Learned estimates of DFT results for known or invented materials:

ML-r2SCAN predicts that CaPdGa4 (Pmma) has a λ_dip (reflectance) of 612 nm.

ML-r2SCAN+rVV10 gives tetragonal Cu₂Ni₃S₄ (I4̄2d) a product of resistivity and mean free path of 21.9 ×10⁻¹⁶ Ω m².

ML-r2SCAN gives orthorhombic CaMn₂GeN₄ (Cmmm) an energy of cohesion of 4.50 eV per atom.

ML-r2SCAN+rVV10 gives orthorhombic SrAgScS₃ (Cmcm) a shear-wave speed cs of 2.43 km/s.

ML-r2SCAN gives tetragonal YMn₂Zn₂ (I4/mmm) a phonon free energy at 600 K of -168 meV per atom.

ML-r2SCAN+rVV10 predicts that tetragonal K₂NbCl₄F₂ (I4/mmm) has an effective hole mass parallel to the ab plane of 14.5 m0.

ML-HSE06 predicts that triclinic Ba₂InAsS₅ (P1̄) has a refractive index anisotropy (Δn) of 0.135.

ML-DD-r2SCANH with spin-orbit coupling gives orthorhombic CsRb₅S₃ (Pnma) an Eg^dir − Eg (DD-r2SCANH) of 0.007 eV.

ML-HSE06 predicts that a hydrogen interstitial defect (Hᵢ) in orthorhombic HgCd₂Te₂Se (Cmc2₁) (remark: further charges may be stable) has a donor ionization energy (0/+1) of 0.00 eV.

ML-r2SCAN+rVV10 predicts that monoclinic Y₆Si₂AsSe₃ (C2/m) has an ε2^inter(1.25 eV) of 7.6.

ML-r2SCAN gives rhombohedral AuGaS₂ (R3̄m) a c-axis electron effective mass of 0.235 m0.

ML-HSE06 predicts that Ba4Bi6O13 (Amm2) has an electronic part of the polarisability (αel) of 58.0 Å³ per formula unit.